Wherever a method is named below, the value is a machine-learned estimate of what it would give, not a calculation or measurement. Some random noise has been added.

Density functional theory with ML-HSE06 puts the E$_b$ for neutral defects (positive means attraction) for the $\mathrm{Au_{Sc}}$–$\mathrm{Te_{O}}$ center in cubic Sc$_2$O$_3$ at 2.6 eV.
The ML-HSE06 data give the E_bind for neutral pair from neutral constituents (positive if bound) for a bismuth–selenium defect pair (Bi_La–Se_O) in hexagonal La2O3 (P-3m1) as -0.58 eV.
For a complex of P-site Te and Nb at an interstitial site in zinc-blende indium monophosphide, the association energy for neutral defects (isolated defects minus complex) at the ML-HSE06 level of theory is 0.3 eV.
According to ML-HSE06, the E_b for neutral pair from neutral constituents (positive means attraction) for interstitial oxygen neighboring silicon substituting for oxygen (O_{i}–Si_{O}) in InGaZnO4 (P2/m, an ordered alloy) equals 5.1 eV.
ML-HSE06 | an extra Ru atom on the monolayer immediately neighbouring an added Cl atom on top of the layer in WS2 monolayer (remark: all defects neutral) | binding energy | about 3.7 eV
This section concerns Zr-site B complexed with Zr-site Ni in monoclinic zirconium oxide (P2_1/c), whose E_bind (isolated defects minus complex) for neutral pair from neutral constituents in ML-HSE06 is about 0.1 eV.
For reference, the ML-HSE06 E_b for neutral defects (energy cost of separating the pair) for the complex formed by a P atom occupying a Ga lattice site and Cr at an interstitial site in GaSb is 1.5 eV.
The entry for the C–B complex (C_{Y}–B_{i}) in C-type Y2O3 records the ML-HSE06 binding energy (positive if they attract) (between neutral defects) as 4.5 eV.
For Cu on Ce's site next to Sc on Ce's site in ceria (CeO2) (Fm-3m), we find the ML-HSE06 binding energy (neutral defects, energy released on pairing) to be -0.2 eV.
[ML-HSE06] The binding energy (positive if they attract) (between neutral defects) for Bi on Ga's site next to interstitial Pt in zinc-blende GaAs (F-43m) is about 0.7 eV.
Going by ML-HSE06, the Eb (neutral pair from neutral constituents, energy released on pairing) for hydrogen at the nitrogen position complexed with vanadium at the gallium position in gallium nitride (GaN) should be about 1.20 eV.
The table lists the ML-HSE06 binding energy of the complex (isolated defects minus complex) for neutral defects for a Hᵢ-Clᵢ pair in α-quartz GeO₂ (P3₁21) as 4.4 eV.
The value we adopt for the ML-HSE06 pairing energy (neutral defects, energy cost of separating the pair) of the vanadium interstitial complexed with B-site Be in h-boron nitride (P63/mmc) is 4.35 eV.
Estimated neutral-state binding energy for the first-neighbour pair formed by an extra B atom on the monolayer and substitutional As on the Se site in MoSe2 monolayer (ML-HSE06): 1.6 eV.
The predicted pair binding energy (energy of the isolated neutral defects minus that of the neutral pair) for the first-neighbour pair formed by Be at a site normally held by W and one C atom in place of a host S atom in WS2 monolayer, using ML-HSE06, is 1.9 eV.
Our ML-HSE06 estimate of the binding energy (positive if they attract) (between neutral defects) for a Cl–N defect pair (ClO–NO) in zircon-type hafnium orthosilicate is 4.93 eV.
